At the ML-r²SCAN level, the (0001) facet of Cu1 O2 Y1 in No. 166 (from the bulk band edges) shows an ionization energy of 4.5 eV.
At the ML-r²SCAN level, Al4 Ga4 Mg5 in No. 87 shows an estimated band gap of 0.0 eV.